{"compound": "Ca4Mn3AlO10", "space_group": "Pm, #6", "method": "ML-r2SCAN+U+rVV10", "effective hole mass [m_e]": 1.90}
{"compound": "Mg2MnCr2F11", "space_group": "P63/mmc", "method": "ML-r2SCAN+U", "effective hole mass [m_e]": 20.2}
{"compound": "BaMgZnF6", "space_group": "P-31c, #163", "method": "ML-r²SCAN", "effective hole mass [m_e]": 13.9}
{"compound": "Cs3AgTe2", "space_group": "P-4m2, #115", "method": "ML-r2SCAN+rVV10", "effective hole mass [m_e]": 1.78}